CuTlCs2O2 in C2/c by ML-r²SCAN+U -> bulk modulus 18.6 GPa
ErRu3Si2 in Imma by ML-DFT-r2SCAN -> bulk modulus 198 GPa
Ta3Co4Be8 in Fm-3m by ML-DFT-r2SCAN -> bulk modulus 192 GPa
Y3CaTe3I2 in P3m1 by ML-r²SCAN+rVV10 -> bulk modulus 29.2 GPa
WRu2Pt in P4/mmm by ML-DFT-r2SCAN -> bulk modulus 331 GPa
SnPtBa2 in Cm by ML-r²SCAN+rVV10 -> bulk modulus 21.2 GPa
Ag4GaIn3Zn4As4 in Pm by ML-DFT-r2SCAN -> bulk modulus 66 GPa
Ba2Sr3Si5O15 in C2/c by ML-r²SCAN+rVV10 -> bulk modulus 76 GPa
Pt21Pd7IrMo3 in I4/mmm by ML-DFT-r2SCAN -> bulk modulus 253 GPa
AuIn2AlTa2 in P-42m by ML-DFT-r2SCAN -> bulk modulus 135 GPa
Ga4Sc3Zr in P4/mmm by ML-DFT-r2SCAN -> bulk modulus 90 GPa
Y4RhPd3 in Pmm2 by ML-DFT-r2SCAN -> bulk modulus 93 GPa
Ti3SiS8 in P21/m by ML-r²SCAN+U -> bulk modulus 29.4 GPa
AlHfSc6 in P4/mmm by ML-r²SCAN+D4 -> bulk modulus 65 GPa
Sr3FeNi5Pd2 in P4/mmm by ML-DFT (LDA) -> bulk modulus 87 GPa
tungsten sulfoselenide (WSeS) in P-3m1 by ML-r²SCAN+D4 -> bulk modulus 51.0 GPa